A fitted model's guesses for known or invented materials (not first-principles results)

[ML-r2SCAN with HSE06 band edges] monoclinic GaAl3N4 (space group Pm, No. 6), substitutional O impurity at the N site, growth conditions giving the lowest defect formation energy (remark: further charges may be stable): defect formation energy with EF halfway between the VBM and CBM = 0.5 eV
[ML-r2SCAN] orthorhombic RbPb2F5 (space group Immm, No. 71): electron effective mass m* = 0.8 m0